Estimates for ideal, clean interfaces

[ML-predicted r2SCAN+rVV10] hexagonal MoN(10-10)/cubic ScPt(111) junction: work per unit area to separate the interface into two free surfaces = 2.9 J/m^2
[ML-predicted r2SCAN+rVV10] Be(0001)/Ti-terminated Ti3SiC2(0001) (remark: this method has passed no lab check, and failed one on pairs that react): reversible work per unit area to separate the interface into two free surfaces = 4.3 J/m^2
[ML-predicted r2SCAN+rVV10] Pm-3n V3Sn(100) on I41/a CaWO4(101) (remark: this method failed a lab check: work of separation): work per unit area to separate the interface into two free surfaces = 1.2 J/m^2
[ML-predicted r2SCAN+rVV10] Pna21 CdP2(010) on I23 Bi12GeO20(100): work per unit area to separate the interface into two free surfaces = 0.8 J/m^2
[ML-predicted r2SCAN+rVV10] P6/mmm BaAg5(11-21) on C2/m Pt3Si(110): work per unit area to separate the interface into two free surfaces = 2.4 J/m^2
[ML-predicted r2SCAN+rVV10] NaCl-type NdTe(100)/cubic Laves phase HfMo2(111) junction: work per unit area to separate the interface into two free surfaces = 2.4 J/m^2
[ML-predicted r2SCAN+rVV10] bcc Cs(110)/cubic CdF2(110) junction (remark: this method failed a lab check: work of separation): work per unit area to separate the interface into two free surfaces = 1.2 J/m^2
[ML-predicted r2SCAN+rVV10] cubic YIr2(111)/hexagonal Re(10-10) junction: work per unit area to separate the interface into two free surfaces = 4.6 J/m^2
[ML-predicted r2SCAN+rVV10] cubic perovskite RbCaF3(100)/hexagonal CdS(11-20) junction: work per unit area to separate the interface into two free surfaces = 0.4 J/m^2
[ML-predicted r2SCAN+rVV10] hexagonal PtSb(10-10)/orthorhombic ZrGeTe4(010) junction (remark: this method failed a lab check: work of separation): work per unit area to separate the interface into two free surfaces = 0.5 J/m^2
[ML-predicted r2SCAN+rVV10] face-centered cubic Ni(111)/orthorhombic Y3TaO7(110) junction (remark: this method failed a lab check: work of separation): work per unit area to separate the interface into two free surfaces = 1.7 J/m^2
[ML-predicted r2SCAN+rVV10] fcc Cu(100)/rhombohedral BaSiF6(10-10) junction (remark: this method failed a lab check: work of separation): work per unit area to separate the interface into two free surfaces = 0.3 J/m^2
[ML-predicted r2SCAN+rVV10] ζ-Fe2N-type W2C(101)/orthorhombic Cu3AsS4(010) junction (remark: this method failed a lab check: work of separation): work per unit area to separate the interface into two free surfaces = 3.3 J/m^2
[ML-predicted r2SCAN+rVV10] TaN(10-11) [P-6m2]/hexagonal perovskite Ba5Ta4O15(0001) junction (remark: this method failed a lab check: work of separation): work per unit area to separate the interface into two free surfaces = 1.4 J/m^2
[ML-predicted r2SCAN+rVV10] Ir(001)/Nb2C(01−12) (remark: this method has passed no lab check, and failed one on pairs that react): reversible work per unit area to separate the interface into two free surfaces = 5 J/m^2
[ML-predicted r2SCAN+rVV10] Pt3Sn(111)/TaN-terminated Ta2N(−12−11) (remark: this method has passed no lab check, and failed one on pairs that react): reversible work per unit area to separate the interface into two free surfaces = 3.9 J/m^2
[ML-predicted r2SCAN+rVV10] rhombohedral RbSmO2(10-14)/orthorhombic CsO(011) junction: work per unit area to separate the interface into two free surfaces = 0.3 J/m^2
[ML-predicted r2SCAN+rVV10] tetragonal Ba2ZnN2(001)/PbFCl-type LaSF(101) junction: work per unit area to separate the interface into two free surfaces = 0.7 J/m^2
[ML-predicted r2SCAN+rVV10] tetragonal W2B(211)/tetragonal Ba2SnO4(001) junction (remark: this method failed a lab check: work of separation): work per unit area to separate the interface into two free surfaces = 1.4 J/m^2
[ML-predicted r2SCAN+rVV10] cubic Rb2SnCl6(110)/cubic CdS(110) junction: work per unit area to separate the interface into two free surfaces = 0.2 J/m^2
[ML-predicted r2SCAN+rVV10] Ti(0001)/YTaO4(010) (remark: this method failed a lab check: a work of adhesion's change between two substrates): reversible work per unit area to separate the interface into two free surfaces = 2.2 J/m^2
[ML-predicted r2SCAN+rVV10] Pm-3m Cu3Au(111) on P6/mmm ThIr5(0001): work per unit area to separate the interface into two free surfaces = 4.1 J/m^2
[ML-predicted r2SCAN+rVV10] monoclinic Nb2Se(001)/tetragonal Sr4As2O(001) junction (remark: this method failed a lab check: work of separation): work per unit area to separate the interface into two free surfaces = 0.8 J/m^2
[ML-predicted r2SCAN+rVV10] cubic Laves phase YNi2(111)/Mn5Si3-type Y5Si3(0001) junction: work per unit area to separate the interface into two free surfaces = 3.2 J/m^2